Neural-network predictions for materials that may not exist (not simulated directly)

Compound	Theory	Remark	Estimated Tauc band gap [eV]
amorphous Ge3Te56Si41	ML-r2SCAN with HSE06's shift	a learned potential made the glass; this method failed a lab check	1.14